A fitted model's guesses for materials that may not exist (not simulated directly).

[ML-r2SCAN+rVV10] interface between Ir(001) and ZnTiO3(10−14) (ilmenite structure) (remark: this method failed a lab check): work of separation = 1.66 J m⁻²
[ML-r2SCAN+rVV10] interface between Tl(0001) and MgTiO3(10−14) (ilmenite structure) (remark: this method failed a lab check): work of separation = 0.46 J m⁻²
[ML-r2SCAN+rVV10] interface between Pd(001) and NbB(111) (CrB structure) (remark: this method failed a lab check): work of separation = 4.60 J m⁻²
[ML-r2SCAN+rVV10] interface between Pb(001) and Mo-terminated Mo2B(001) (CuAl2 structure) (remark: this method failed a lab check): work of separation = 2.49 J m⁻²
[ML-r2SCAN+rVV10] Cu3Au(111) on TiSi2(001) (C54 structure) (remark: this method failed a lab check): work of separation = 2.93 J m⁻²
[ML-r2SCAN+rVV10] interface between Sn(100) and AlF3(10−10) (rhombohedral trifluoride structure) (remark: this method failed a lab check): work of separation = 0.19 J m⁻²
[ML-r2SCAN+rVV10] interface between Cu(111) and NiSi(111) (MnP structure) (remark: this method failed a lab check): work of separation = 3.10 J m⁻²
[ML-r2SCAN+rVV10] interface between Bi(0001) and Sr-terminated SrZrO3(101) (orthorhombic perovskite structure) (remark: this method failed a lab check): work of separation = 0.37 J m⁻²